Crystal  Space group  Theory  Hyperbolic spectral bandwidth Δ(ħω) [eV]
Sr2Fe5In  Cmcm  ML-DFT (r2SCAN)  0.000